At the ML-RPBE level, a (112)-oriented surface of orthorhombic Ba3Pd4Sb4 (space group Pmmm) shows an E_ads(H) from RPBE of -0.04 eV. According to ML-r2SCAN, quasi-harmonic to first order, tetragonal VPd6In (space group P4/mmm) has a r²SCAN orientation-averaged coefficient of linear thermal expansion at 300 K of 12.6 ppm/°C.